# Values estimated by a neural network for materials that may not exist

ML-r2SCAN+rVV10 run on Sn(100) on Al2SiO5(101) (andalusite structure) (remark: this method failed a lab check) finished: ideal work of separation (W_sep) = 0.4 J m⁻²
ML-r2SCAN+rVV10 run on O-terminated PdCoO2(0001)–Cu3Au(111) interface (remark: this method failed a lab check) finished: ideal work of separation (W_sep) = 2.6 J m⁻²
ML-r2SCAN+rVV10 run on LiYF4(112)–Re(0001) interface (remark: this method failed a lab check) finished: ideal work of separation (W_sep) = 0.6 J m⁻²
ML-r2SCAN+rVV10 run on Mo2N(100)–Fe(110) interface (remark: this method failed a lab check) finished: ideal work of separation (W_sep) = 4.0 J m⁻²
ML-r2SCAN+rVV10 run on Au(001) on BeO(11−20) (wurtzite structure) (remark: this method failed a lab check) finished: ideal work of separation (W_sep) = 0.6 J m⁻²
ML-r2SCAN+rVV10 run on Bi2O3(−101)–CuPd(110) interface (remark: this method failed a lab check) finished: ideal work of separation (W_sep) = 1.1 J m⁻²
ML-r2SCAN+rVV10 run on CoSi(110)–Al3Sc(111) interface (remark: this method failed a lab check) finished: ideal work of separation (W_sep) = 2.6 J m⁻²
ML-r2SCAN+rVV10 run on In(101) on BaO(110) (rock salt structure) (remark: this method failed a lab check) finished: ideal work of separation (W_sep) = 1.1 J m⁻²
ML-r2SCAN+rVV10 run on Co-terminated CoSi(111)–Ru(0001) interface (remark: this method failed a lab check) finished: ideal work of separation (W_sep) = 4.3 J m⁻²
ML-r2SCAN+rVV10 run on rutile-structured TiO2(101)–Pb(001) interface (remark: this method failed a lab check) finished: ideal work of separation (W_sep) = 0.5 J m⁻²
ML-r2SCAN+rVV10 run on Ti2N(110)–Pb(001) interface (remark: this method failed a lab check) finished: ideal work of separation (W_sep) = 2.2 J m⁻²
ML-r2SCAN+rVV10 run on NaTaO3(010)–Sb(0001) interface (remark: this method failed a lab check) finished: ideal work of separation (W_sep) = 0.3 J m⁻²
ML-r2SCAN+rVV10 run on CuZn(110) on MgB2(10−11) (aluminium diboride structure) (remark: this method failed a lab check) finished: ideal work of separation (W_sep) = 2.5 J m⁻²
ML-r2SCAN+rVV10 run on CaMoO4(112)–Ru(0001) interface (remark: this method failed a lab check) finished: ideal work of separation (W_sep) = 1.1 J m⁻²
ML-r2SCAN+rVV10 run on Ti-terminated Ti2SnC(0001)–Pt(001) interface (remark: this method failed a lab check) finished: ideal work of separation (W_sep) = 6.3 J m⁻²
ML-r2SCAN+rVV10 run on CuPd(110) on TiSi-ended Ti5Si3(10−11) (Mn5Si3 structure) (remark: this method failed a lab check) finished: ideal work of separation (W_sep) = 3.8 J m⁻²
ML-r2SCAN+rVV10 run on KTaO3(110)–Pb(001) interface (remark: this method failed a lab check) finished: ideal work of separation (W_sep) = 0.4 J m⁻²
ML-r2SCAN+rVV10 run on Na(110) on WO3(−101) (monoclinic tungsten trioxide structure) (remark: this method failed a lab check) finished: ideal work of separation (W_sep) = 1.8 J m⁻²
ML-r2SCAN+rVV10 run on KCl(110)–Ga(010) interface (remark: this method failed a lab check) finished: ideal work of separation (W_sep) = 0.3 J m⁻²
ML-r2SCAN+rVV10 run on Ta-terminated Ta2N(10−11)–Pt(111) interface (remark: this method failed a lab check) finished: ideal work of separation (W_sep) = 5.7 J m⁻²
ML-r2SCAN+rVV10 run on Si-terminated La2SiO5(010)–Sr(001) interface (remark: this method failed a lab check) finished: ideal work of separation (W_sep) = 0.8 J m⁻²
ML-r2SCAN+rVV10 run on MgSiN2(100)–Bi(0001) interface (remark: this method failed a lab check) finished: ideal work of separation (W_sep) = 0.6 J m⁻²
ML-r2SCAN+rVV10 run on Au(111) on RhSi(110) (FeSi structure) (remark: this method failed a lab check) finished: ideal work of separation (W_sep) = 2.3 J m⁻²
ML-r2SCAN+rVV10 run on GaPO4(01−12)–W(110) interface (remark: this method failed a lab check) finished: ideal work of separation (W_sep) = 1.8 J m⁻²